Estimates from a network trained on simulations for possibly hypothetical materials (not calculations):

When β-Al0.75In0.5Ga0.75O3/β-Al1.25In0.25Ga0.5O3 on β-Ga2O3(010) is calculated with an ML model of a dielectric-dependent hybrid with spin–orbit coupling (remark: this method failed a lab check), the VBO (first layer relative to the second layer) is 0.18 eV.

When the β-Ga1.75Al0.25O3/β-Sc2O3 heterojunction, (001) orientation, at the in-plane lattice constant of β-AlIn0.5Ga0.5O3 is calculated with an ML model of a dielectric-dependent hybrid with spin–orbit coupling (remark: this method failed a lab check), the VBO (first layer relative to the second layer) is 0.03 eV.